ML estimates for materials that may not exist:

[ML-r²SCAN] La2NiCr4Sb3 (space group Fmm2): (ρλ)_max (worst transport axis) = 99 ×10⁻¹⁶ Ω m²
[ML-r2SCAN+U] Ca2MnCdNi3O12 (space group P21/m): phonon free energy at 600 K = -30 meV atom⁻¹
[ML-r²SCAN] Ag3Au12Zr (space group P4/mmm): Im ε_inter at ħω = 1.5 eV = 18.7
[ML-r²SCAN] Pt8Au (space group I4/mmm): elastic constant C12 = 188 GPa
[ML-r2SCAN, of the electrons alone, at long wavelengths] CsCa2I5 (space group C2/m): n_max − n_min = 0.034
[ML-r2SCAN+U+rVV10 shifted to the HSE06 gap] NaCs2CoBr6 (space group I4/m): birefringence Δn at 589 nm = 0.177
[ML-r²SCAN] ScCoNiSi3 (space group I4/mmm): Im ε_inter at ħω = 2 eV = 16.9
[ML-r²SCAN] Ba5(PO4)3Cl (space group Ima2), absolute temperature 300 K: ω at 90% κph accumulation = 129 1/cm
[ML-r2SCAN+rVV10 shifted to the HSE06 gap] CaThI6 (space group P-31c): refractive index n (λ → ∞) = 2.06
[ML-r2SCAN+rVV10 shifted to the HSE06 gap] C18H20N6O10 (space group C2): Abbe value = 11.6
[ML-r2SCAN+rVV10] Na3Sb3PH6O13F3 (space group P21/c): valence-band density-of-states effective mass = 12.2 m_0
[ML-r²SCAN] Mg2RuPd (space group P4/mmm), V_Ru (q = 0) center, Ru-rich conditions: ΔM_tot = -0.01 Bohr magnetons
[ML-r2SCAN + spin-orbit coupling] Rb2(SH)Br (space group P21/m): valence-band spin-splitting coefficient α = 0.0000 eV Å
[ML-r2SCAN+U] ZnFeZr2O6 (space group C2/c): upper limit of the phonon spectrum = 723 1/cm
[ML-r2SCAN+rVV10] Rb7CsCl8 (space group P4/mmm): elastic modulus = 22.5 GPa
[ML-r²SCAN] Ba2Au7Zn (space group P-4m2): bulk resistivity × electron mean free path = 20.7 ×10⁻¹⁶ Ω m²